About these data: all values are estimated by a machine-learned model of the named method and are neither calculated nor measured. Some random noise has been added.

Using ML-HSE06, we find that the defect binding energy (pair and separate parts all uncharged, positive means bound) for the first-neighbour pair formed by a single vanadium adatom and an adsorbed B atom in monolayer MoSe2 is 1.94 eV.
With ML-HSE06, the neutral-pair binding energy (positive when the pair is more stable than its separate neutral parts) for a single Cl atom replacing C and an interstitial Ni atom in adjacent positions in the C lattice is about 3.6 eV.
For Se substituting for O paired with a single Ge atom replacing Zr at nearest-neighbour distance in ZrSiO4 (remark: all defects neutral), the ML-HSE06 pair binding energy is 1.79 eV.
For a system consisting of a complex of substitutional Pt on the Si site and one F atom in an interstitial position at nearest-neighbour separation in HfSiO4 (I41/amd), the ML-HSE06 binding energy (separated minus paired, all defects neutral) is 2.8 eV.
If ML-HSE06 is used for the first-neighbour pair formed by interstitial vanadium and the As vacancy in AlAs, the resulting association energy (energy released on pairing, with all species neutral) is 2.7 eV.
Turning to the 1NN complex of Ni at an interstitial site with the Au_i defect in In2O3, the ML-HSE06 binding energy (cost of moving the two defects far apart, all species neutral) amounts to 0.6 eV.
Modelling the first-neighbour pair formed by a single Sb atom replacing S and a single Si atom replacing W in bulk 2H-WS2 with ML-HSE06, one finds that the binding energy (separated minus paired, all defects neutral) is about 0.4 eV.
The ML-HSE06 value of the neutral binding energy (referenced to the two isolated neutral defects, positive if pairing is favoured) for a single Ta interstitial and a vacant N site on neighbouring sites in Si3N4 (P63/m) is 3.5 eV.
ML-HSE06 puts the binding energy (drop in energy from two distant neutral defects to one neutral pair) for one Ru atom in an interstitial position adjacent to a single Pt interstitial in GaSb (F-43m) at about 0.88 eV.
The ML-HSE06 number for the binding energy of interstitial Ta paired with the Br-on-O substitution at nearest-neighbour distance in polar orthorhombic HfO2 (remark: all defects neutral) is -0.4 eV.
With ML-HSE06, the pair binding energy for one Ge atom in place of a host Zn atom adjacent to Zn at an interstitial site in wurtzite ZnO (remark: all defects neutral) is -0.5 eV.
Estimated defect-pair binding energy (all species neutral, positive for attraction) for a complex of C at an interstitial site and the P-on-Ga substitution at nearest-neighbour separation in zinc-blende GaAs (ML-HSE06): 1.7 eV.
Modelling Sn occupying one B site as a nearest neighbour of the Ni-on-B substitution in BAs (F-43m) with ML-HSE06, one finds that the defect-pair binding energy (all species neutral, positive for attraction) is 0.0 eV.
The value we adopt for the ML-HSE06 binding energy (cost of moving the two defects far apart, all species neutral) of a single Sr atom replacing Ge with one Al atom in an interstitial position as its nearest neighbour in rutile GeO2 is 6.1 eV.
